Estimates for ideal, clean interfaces

Calculations on HfO2(101) [P42/nmc]/ZnO(0001)B [P63mc] with ML-predicted r2SCAN+rVV10 yield a work of separation (WoS) of 2.42 J m⁻².
Calculations on Ta2Se3(10-1) [P21/m]/W5Si3(100) [I4/mcm] with ML-predicted r2SCAN+rVV10 yield a work of separation (WoS) of 1.39 J m⁻².
Calculations on Fe3Al2Si4(001) [Cmcm]/SnS(100) [Pnma] with ML-predicted r2SCAN+rVV10 (remark: this method failed a lab check: work of separation) yield a work of separation (WoS) of 1.43 J m⁻².
Calculations on Ce(111) on La2SiO5(−101) (X1 oxyorthosilicate structure) with ML-predicted r2SCAN+rVV10 (remark: this method failed a lab check: a work of adhesion's change between two substrates) yield an interfacial cleavage energy of 1.22 J m⁻².
Calculations on PtSi(100) [Pnma]/Si(110) [Fd-3m] with ML-predicted r2SCAN+rVV10 (remark: this method failed a lab check: work of separation) yield a work of separation (WoS) of 2.71 J m⁻².
Calculations on Pm-3m NbIr3(111) on I4/mmm K2HgO2(001) with ML-predicted r2SCAN+rVV10 (remark: this method failed a lab check: work of separation) yield a work of separation (WoS) of 0.56 J m⁻².
With ML-predicted r2SCAN+rVV10, we obtain for Fm-3m TaN(100) on P4/mmm Ba2Nb5O9(001) a work of separation (WoS) of 1.39 J m⁻².
Calculations on P4/mcc NbTe4(100) on Pm-3m ScAl3(110) with ML-predicted r2SCAN+rVV10 yield a work of separation (WoS) of 1.38 J m⁻².
Calculations on Pd(111) on TaB(101) (CrB structure) with ML-predicted r2SCAN+rVV10 (remark: this method has passed no lab check, and failed one on pairs that react) yield an interfacial cleavage energy of 4.61 J m⁻².
With ML-predicted r2SCAN+rVV10, we obtain for TmAu(110) [Pm-3m]/SiO2(10-10) [P3221] (remark: this method failed a lab check: work of separation) a work of separation (WoS) of 3.12 J m⁻².
Calculations on Ra(100) [Im-3m]/NbSb2(20-1) [C2/m] with ML-predicted r2SCAN+rVV10 yield a work of separation (WoS) of 1.33 J m⁻².
With ML-predicted r2SCAN+rVV10, we obtain for Cmcm ScSi(001) on I4/mmm In(101) a work of separation (WoS) of 1.4 J m⁻².
Calculations on Pm-3m NiAl(110) on Pm-3m ZrRh3(110) with ML-predicted r2SCAN+rVV10 yield a work of separation (WoS) of 4.36 J m⁻².
With ML-predicted r2SCAN+rVV10, we obtain for Ni3N(0001) [P6322]/Co(111) [Fm-3m] a work of separation (WoS) of 4.33 J m⁻².
With ML-predicted r2SCAN+rVV10, we obtain for TaN(10-10) [P-6m2]/SnO2(101) [P42/mnm] (remark: this method failed a lab check: work of separation) a work of separation (WoS) of 1.55 J m⁻².
With ML-predicted r2SCAN+rVV10, we obtain for Au(100) [Fm-3m]/CuMnAs(001) [P4/nmm] a work of separation (WoS) of 3.06 J m⁻².
Calculations on TiAl(110) [P4/mmm]/ZrTe2(0001) [P-3m1] with ML-predicted r2SCAN+rVV10 yield a work of separation (WoS) of 1.05 J m⁻².
Calculations on Y2BiO2(103) [I4/mmm]/ZrTe(10-11) [P-6m2] with ML-predicted r2SCAN+rVV10 yield a work of separation (WoS) of 1.58 J m⁻².
With ML-predicted r2SCAN+rVV10, we obtain for Nb3S4(11-20) [P63/m]/SrPd5(10-10) [P6/mmm] a work of separation (WoS) of 1.88 J m⁻².
Calculations on PdSb2(110) [Pa-3]/Pt5Se4(001) [P21/c] with ML-predicted r2SCAN+rVV10 yield a work of separation (WoS) of 1.37 J m⁻².
Calculations on K2Te(111) [Fm-3m]/BAs(111)B [F-43m] with ML-predicted r2SCAN+rVV10 yield a work of separation (WoS) of 0.38 J m⁻².
With ML-predicted r2SCAN+rVV10, we obtain for Mg(10-11) [P63/mmc]/PtSi(011) [Pnma] a work of separation (WoS) of 2.12 J m⁻².
Calculations on SrCaGe(100) [Pnma]/ZnTiO3(0001) [R-3] with ML-predicted r2SCAN+rVV10 yield a work of separation (WoS) of 2.07 J m⁻².
Calculations on ZrAl3(101) [I4/mmm]/Ti2AlN(0001) [P63/mmc] with ML-predicted r2SCAN+rVV10 yield a work of separation (WoS) of 3.75 J m⁻².